Machine-learning estimates, not calculations

Formula	Theory	Remark	Interface separation energy [J m⁻²]
film of CsS (101) (Immm) on ZrO2 (100) (P42/nmc)	ML-r2SCAN+rVV10	-	0.89
film of HgIn (01-12) (R-3m) on MoTe2 (0001) (P63/mmc)	ML-r2SCAN+rVV10	this method failed a lab check: work of separation	0.5
film of V3B4 (110) (Immm) on BeO (10-10) (P63mc)	ML-r2SCAN+rVV10	this method failed a lab check: work of separation	1.24
P4/mmm PdHg(110) on P21/c NdCuS2(001)	ML-r2SCAN+rVV10	this method failed a lab check: work of separation	0.98